Learned estimates of DFT results for materials that may not exist (not first-principles results):

Calculations on amorphous La–Nb–B–O (21.8 at.% La, 7.7 at.% Nb, 7.4 at.% B and 63.1 at.% O) with ML-r2SCAN+rVV10 (remark: a learned potential made the glass) yield a gravimetric density of 5.51 g cm⁻³. With ML-r2SCAN+rVV10, we obtain for amorphous Ta–Ba–O (24.4 at.% Ta, 7.3 at.% Ba and 68.3 at.% O) (remark: a learned potential made the glass) a gravimetric density of 7.19 g cm⁻³. With ML-r2SCAN+rVV10, we obtain for amorphous N69Ta31 oxide (remark: a learned potential made the glass) a gravimetric density of 4.95 g cm⁻³. With ML-r2SCAN+rVV10, we obtain for amorphous Co47Si36La17 oxide (remark: a learned potential made the glass) a gravimetric density of 4.41 g cm⁻³. With ML-r2SCAN+rVV10, we obtain for amorphous Hf–Ti–Mg–O (23.3 at.% Hf, 7 at.% Ti, 4.5 at.% Mg and 65.2 at.% O) (remark: a learned potential made the glass) a gravimetric density of 7.90 g cm⁻³. Calculations on amorphous In37Zn34Si29 oxide with ML-r2SCAN+rVV10 (remark: a learned potential made the glass) yield a gravimetric density of 5.10 g cm⁻³. Calculations on amorphous Zr–Ti–Hf–Te–O (14.3 at.% Zr, 11 at.% Ti, 6 at.% Hf, 2 at.% Te and 66.7 at.% O) with ML-r2SCAN+rVV10 (remark: a learned potential made the glass) yield a gravimetric density of 5.77 g cm⁻³. With ML-r2SCAN+rVV10, we obtain for amorphous Ga74Sb26 oxide (remark: a learned potential made the glass) a gravimetric density of 5.56 g cm⁻³. With ML-r2SCAN+rVV10, we obtain for amorphous Ge41Te40Se19 (remark: a learned potential made the glass) a gravimetric density of 5.15 g cm⁻³. Calculations on amorphous CoAl (atomic ratio Co:Al = 71:29) with ML-r2SCAN (remark: a learned potential made the glass) yield a gravimetric density of 7.06 g cm⁻³. With ML-r2SCAN, we obtain for amorphous CoZnTaNi (atomic ratio Co:Zn:Ta:Ni = 51:25:14:10) (remark: a learned potential made the glass) a gravimetric density of 10.42 g cm⁻³. With ML-r2SCAN, we obtain for amorphous Zr88N12 (remark: a learned potential made the glass) a gravimetric density of 6.45 g cm⁻³. With ML-r2SCAN+rVV10, we obtain for amorphous GeSbSeS (atomic ratio Ge:Sb:Se:S = 45:4:39:12) (remark: a learned potential made the glass) a gravimetric density of 4.55 g cm⁻³. Calculations on amorphous Ge32Te50Se18 with ML-r2SCAN+rVV10 (remark: a learned potential made the glass) yield a gravimetric density of 5.11 g cm⁻³. Calculations on amorphous Al–Hf–Sr–O–N (29.5 at.% Al, 7.6 at.% Hf, 2.8 at.% Sr, 55.9 at.% O and 4.2 at.% N) with ML-r2SCAN+rVV10 (remark: a learned potential made the glass) yield a gravimetric density of 4.75 g cm⁻³. With ML-r2SCAN+rVV10, we obtain for amorphous P–Al–O (23.8 at.% P, 6.7 at.% Al and 69.5 at.% O) (remark: a learned potential made the glass) a gravimetric density of 2.46 g cm⁻³.